Estimated by a model fitted to DFT

| Crystal | Functional | Remark | Work of separation [J/m²] |
|---|---|---|---|
| P6222 TaGe2(10-10) on I-42d CuInSe2(110) | ML-estimated r2SCAN+rVV10 | this method failed a lab check: work of separation | 1.43 |
| orthorhombic Nb5B6 (010) deposited on cubic Na2O (111) | ML-estimated r2SCAN+rVV10 | this method failed a lab check: work of separation | 1.53 |